tetragonal copper indium diselenide (101) covered by paraelectric barium aluminate (0001) | ML-r2SCAN+rVV10 (remark: this method failed a lab check) | work of separation: 0.96 J/m²
orthorhombic calcium bromide (010) covered by rock-salt lithium fluoride (100) | ML-r2SCAN+rVV10 (remark: this method failed a lab check) | work of separation: 0.13 J/m²
Fm-3m LaMg3(111) on R-3m NiCl2(0001) | ML-r2SCAN+rVV10 (remark: this method failed a lab check) | work of separation: 1.05 J/m²
cubic tantalum nitride (100) covered by β-PbF2(110), fit 2 | ML-r2SCAN+rVV10 (remark: this method failed a lab check) | work of separation: 1.49 J/m²
cubic carbon(111) covered by trigonal Ti3O(0001) | ML-r2SCAN+rVV10 (remark: this method failed a lab check) | work of separation: 6.95 J/m²
orthorhombic disilicon dinitride oxide (010) covered by orthorhombic Sr2In2O5(100) | ML-r2SCAN+rVV10 (remark: this method failed a lab check) | work of separation: 2.75 J/m²
tetragonal copper gallium diselenide (110) covered by orthorhombic Ru5Si3(010) | ML-r2SCAN+rVV10 (remark: this method failed a lab check) | work of separation: 1.97 J/m²
stannite Cu2CdGeTe4(110) covered by cubic scandium antimonide (100) | ML-r2SCAN+rVV10 (remark: this method failed a lab check) | work of separation: 0.66 J/m²